Rough figures, taken from calculations and perturbed at random

{"compound": "3C-SiC", "space_group": "F-43m", "system": "B occupying one Si site and the C_Si substitutional defect side by side", "method": "approximate HSE06", "binding energy in the neutral charge state [eV]": 0.5}